Estimated by a model fitted to DFT

film of orthorhombic titanium monosilicide (110) on hexagonal BaAg5(11-21) by surrogate r²SCAN+rVV10 → work of separation W_sep 1.83 J m⁻²
P63mc ZnO(10-10) on Cmc21 Cs2Se3(110) by surrogate r²SCAN+rVV10 → work of separation W_sep 0.57 J m⁻²
Fm-3m Co2MnGa(100) on P63mc MoN(10-10) by surrogate r²SCAN+rVV10 → work of separation W_sep 4.31 J m⁻²
film of hexagonal thulium(10-10) on trigonal BaMg2As2(10-11) by surrogate r²SCAN+rVV10 (remark: this method failed a lab check: work of separation) → work of separation W_sep 1.36 J m⁻²
film of orthorhombic BaPd(111) on hexagonal tungsten mononitride (10-10) by surrogate r²SCAN+rVV10 → work of separation W_sep 1.57 J m⁻²
Pm-3m NiAl(110) on I-42d ZnSnAs2(100) by surrogate r²SCAN+rVV10 (remark: this method failed a lab check: work of separation) → work of separation W_sep 1.42 J m⁻²
film of orthorhombic niobium monoboride (001) on cubic beryllium selenide (110) by surrogate r²SCAN+rVV10 (remark: this method failed a lab check: work of separation) → work of separation W_sep 1.34 J m⁻²
film of hexagonal carbon(0001) on rhombohedral yttrium oxyfluoride (0001) by surrogate r²SCAN+rVV10 (remark: this method failed a lab check: work of separation) → work of separation W_sep 0.28 J m⁻²
film of tetragonal lead titanate (100) on cubic copper(I) bromide (110) by surrogate r²SCAN+rVV10 → work of separation W_sep 0.41 J m⁻²
R-3c LaCuO3(11-20) on Ama2 Sr2GeSe4(100) by surrogate r²SCAN+rVV10 (remark: this method failed a lab check: work of separation) → work of separation W_sep 0.68 J m⁻²
film of hexagonal vanadium phosphide (10-10) on rock-salt lithium hydride (100) by surrogate r²SCAN+rVV10 (remark: this method failed a lab check: work of separation) → work of separation W_sep 0.38 J m⁻²
Fddd TiGe2(001) on R-3m PdCoO2(0001) by surrogate r²SCAN+rVV10 → work of separation W_sep 5.08 J m⁻²
film of cubic barium sulfide (100) on cubic sodium chloride (100) by surrogate r²SCAN+rVV10 → work of separation W_sep 0.29 J m⁻²
P63mc InN(11-20) on I-42m Cu2ZnGeSe4(101) by surrogate r²SCAN+rVV10 → work of separation W_sep 1.14 J m⁻²
strontium(111)/baddeleyite-structured zirconia(−111) stack by surrogate r²SCAN+rVV10 (remark: this method failed a lab check: a work of adhesion's change between two substrates) → work of separation W_sep 1.01 J m⁻²
P42/mnm CrO2(100) on P-6m2 TaN(10-11) by surrogate r²SCAN+rVV10 → work of separation W_sep 3.66 J m⁻²
Pcca BiGaO3(100) on I-42d SiO2(110) by surrogate r²SCAN+rVV10 → work of separation W_sep 2.23 J m⁻²
film of half-Heusler yttrium platinum antimonide (110) on tetragonal Na2HgO2(001) by surrogate r²SCAN+rVV10 → work of separation W_sep 0.91 J m⁻²
palladium(001)/Sn-terminated strontium stannate (010) stack by surrogate r²SCAN+rVV10 (remark: this method failed a lab check: a work of adhesion's change between two substrates) → work of separation W_sep 1.87 J m⁻²
Fm-3m K2Pt(111) on Fm-3m LiBr(100) by surrogate r²SCAN+rVV10 → work of separation W_sep 0.21 J m⁻²
film of orthorhombic cobalt digermanide (110) on AlB2-type ytterbium disilicide (10-11) by surrogate r²SCAN+rVV10 → work of separation W_sep 2.44 J m⁻²
film of cubic rubidium hexachlorostannate (110) on cubic hafnium oxide (110) by surrogate r²SCAN+rVV10 → work of separation W_sep 0.43 J m⁻²
gold(001)/titanium nitride (110) stack by surrogate r²SCAN+rVV10 (remark: this method has passed no lab check, and failed one on pairs that react) → work of separation W_sep 2.32 J m⁻²
film of loellingite iron diarsenide (010) on tetragonal copper aluminum diselenide (103) by surrogate r²SCAN+rVV10 → work of separation W_sep 0.77 J m⁻²
film of hexagonal hafnium(10-10) on rhombohedral sodium lutetium sulfide (0001) by surrogate r²SCAN+rVV10 (remark: this method failed a lab check: work of separation) → work of separation W_sep 0.81 J m⁻²
film of tetragonal diiron boride (101) on tetragonal MnPd(001) by surrogate r²SCAN+rVV10 → work of separation W_sep 4.03 J m⁻²
film of L21 Co2FeAl(110) on tetragonal tungsten disilicide (110) by surrogate r²SCAN+rVV10 → work of separation W_sep 4.25 J m⁻²
film of hexagonal cadmium(0001) on orthorhombic lanthanum chromite (110) by surrogate r²SCAN+rVV10 (remark: this method failed a lab check: work of separation) → work of separation W_sep 0.76 J m⁻²
platinum(001)/zirconium nitride (110) stack by surrogate r²SCAN+rVV10 (remark: this method has passed no lab check, and failed one on pairs that react) → work of separation W_sep 4.69 J m⁻²
film of rutile ruthenium dioxide (100) on monoclinic strontium metaniobate (010) by surrogate r²SCAN+rVV10 (remark: this method failed a lab check: work of separation) → work of separation W_sep 1.29 J m⁻²
film of tetragonal dicobalt boride (101) on hexagonal beryllium(10-10) by surrogate r²SCAN+rVV10 → work of separation W_sep 4.51 J m⁻²
film of rhombohedral LaCuO2(01-12) on rhombohedral KPrO2(0001) by surrogate r²SCAN+rVV10 → work of separation W_sep 0.66 J m⁻²